Estimated by a model fitted to DFT

La(111) on BaWO4(001) (scheelite structure) by ML-estimated r²SCAN+rVV10 (remark: this method failed a lab check: a work of adhesion's change between two substrates) -> work of separation W_sep 0.93 J m-2
Al(100)/AgAlS2(110) interface by ML-estimated r²SCAN+rVV10 (remark: this method failed a lab check: work of separation) -> work of separation W_sep 0.75 J m-2
ZnSnP2(100)/AgCl(100) interface by ML-estimated r²SCAN+rVV10 -> work of separation W_sep 0.74 J m-2
CaZrO3(100)/cubic CdS(100) interface by ML-estimated r²SCAN+rVV10 -> work of separation W_sep 0.72 J m-2
Ca(111) coating on quartz-type GeO2(0001) by ML-estimated r²SCAN+rVV10 (remark: this method failed a lab check: a work of adhesion's change between two substrates) -> work of separation W_sep 1.67 J m-2
Lu2Ti2O7(110)/AlInP2(100) [zincblende (110)] interface by ML-estimated r²SCAN+rVV10 -> work of separation W_sep 0.93 J m-2
Rh(111) coating on MoN(0001) by ML-estimated r²SCAN+rVV10 (remark: this method has passed no lab check, and failed one on pairs that react) -> work of separation W_sep 3.53 J m-2
NdSe(100)/TlAsS2(001) interface by ML-estimated r²SCAN+rVV10 (remark: this method failed a lab check: work of separation) -> work of separation W_sep 1.1 J m-2